Q: What does ML-r2SCAN meta-GGA give for Be2ZnSb2 [P3m1] (remark: without LO-TO splitting)?
A: The maximum zone-center phonon frequency (no LO-TO splitting) is 451 cm⁻¹.